Estimated by a model fitted to DFT

formula  theory  remark  work of separation [J/m^2]
hexagonal TaB<sub>2</sub>(0001) on a hexagonal K<sub>3</sub>Bi(10-10) substrate  surrogate r2SCAN+rVV10  this method failed a lab check: work of separation  0.9
orthorhombic Nb<sub>3</sub>B<sub>4</sub>(001) on a trirutile MgSb<sub>2</sub>O<sub>6</sub>(001) substrate  surrogate r2SCAN+rVV10  this method failed a lab check: work of separation  4.78
Fm-3m TbAs(100) on Im-3m Mo(110)  surrogate r2SCAN+rVV10  -  2.6
monoclinic Al<sub>2</sub>O<sub>3</sub>(100) on a tetragonal MnF<sub>2</sub>(100) substrate  surrogate r2SCAN+rVV10  -  0.58
rhombohedral GeTe(11-20) on a cubic Rb<sub>2</sub>TeCl<sub>6</sub>(100) substrate  surrogate r2SCAN+rVV10  -  0.19
cubic NbN(100) on an orthorhombic SrSi<sub>6</sub>N<sub>8</sub>(010) substrate  surrogate r2SCAN+rVV10  this method failed a lab check: work of separation  1.78
ferroelectric orthorhombic HfO<sub>2</sub>(100) on a PbFCl-type BaHCl(001) substrate  surrogate r2SCAN+rVV10  -  0.49
orthorhombic HfSi(001) on a cubic LaMg(110) substrate  surrogate r2SCAN+rVV10  -  2.2
Pnma PdSi(111) on Fm-3m CaF2(111)  surrogate r2SCAN+rVV10  this method failed a lab check: work of separation  0.4
Ag(111) on BeO(10−10) (wurtzite structure)  surrogate r2SCAN+rVV10  this method failed a lab check: a work of adhesion's change between two substrates  0.56
tetragonal WSi<sub>2</sub>(101) on a β-W(110) substrate  surrogate r2SCAN+rVV10  -  4.71
Pnma IrSi(010) on Cmcm Y3Ge4(001)  surrogate r2SCAN+rVV10  -  2.6